Estimated by a model fitted to DFT

Task: estimate the estimated HSE06 result for Ti at a Hf site beside a Nb_Hf substitution in monoclinic HfO2 [P21/c].
Answer: pair binding energy (Nb_Hf(-1) + Ti_Hf(-1) → Nb_Hf–Ti_Hf(-2)) -0.17 eV

Q: What does ML-HSE06 give for the Cu_i-Cu_i complex in α-Al2O3?
A: The binding energy of the complex formed via Cu_i(+2) + Cu_i(+3) → Cu_i–Cu_i(+5) is -1.57 eV.

Q: What does surrogate HSE06 give for a complex of an interstitial Ni atom and the Ti-on-Zn substitution at nearest-neighbour separation in wurtzite ZnO?
A: The binding energy (positive if they attract) (Ti_Zn(+2) + Ni_i(+1) → Ti_Zn–Ni_i(+3)) is -1.14 eV.